| crystal | symmetry | case | functional | remark | result |
|---|---|---|---|---|---|
| (Na,P)O$_{x}$-inserted amorphous SiO$_{2}$/HfO$_{2}$ (inserted cations: 50% Na, 50% P) | - | - | ML-r²SCAN | a learned potential made the glass; this method failed a lab check; the HfO2 is largely crystalline | V$_{th}$ shift -0.996 V |
| MoTc4As3 | C2/m | (001) surface | ML-r²SCAN | - | surface energy γ 1.19 J/m2 |